# Predictions of a model fitted to DFT for possibly hypothetical materials

According to ML-HSE, Ba14Al12SiGeO36 [R-3] has an estimated band gap of 5.20 eV.